ML estimates (not calculations)

With ML-r2SCAN+rVV10 with HSE06 band edges, we obtain for a cubic V3Sn (100)/trigonal CaMg2As2 (0001) Schottky contact (remark: this method failed a lab check) an electron injection barrier of 0.70 eV.

With ML-r2SCAN+rVV10 with HSE06 band edges, we obtain for P63/mmc MnSb(10-10) on R-3m CuAlO2(01-12) (remark: this method failed a lab check) an electron injection barrier of 1.94 eV.

With ML-r2SCAN+rVV10 with HSE06 band edges, we obtain for a cubic Cu (100)/tetragonal TaBO4 (110) Schottky contact (remark: this method failed a lab check) an electron injection barrier of 0.94 eV.

Calculations on Pnma IrSi(101) on Cmce BaB2Se6(001) with ML-r2SCAN+rVV10 with HSE06 band edges (remark: this method failed a lab check) yield an electron injection barrier of 1.44 eV.

With ML-r2SCAN+rVV10 with HSE06 band edges, we obtain for a hexagonal MoC (10-11)/orthorhombic Ag2SiO3 (010) Schottky contact (remark: this method failed a lab check) an electron injection barrier of 0.37 eV.

With ML-r2SCAN+rVV10 with HSE06 band edges, we obtain for a cubic Ag (111)/cubic NaCl (100) Schottky contact, coincidence cell 2 (remark: this method failed a lab check) an electron injection barrier of 2.78 eV.

Calculations on a hexagonal Ti3Al (0001)/monoclinic CaGa4O7 (100) Schottky contact with ML-r2SCAN+rVV10 with HSE06 band edges (remark: this method failed a lab check) yield an electron injection barrier of 0.35 eV.

Calculations on a cubic Pt (111)/rhombohedral Ba3W2O9 (11-23) Schottky contact with ML-r2SCAN+rVV10 with HSE06 band edges (remark: this method failed a lab check) yield an electron injection barrier of 2.08 eV.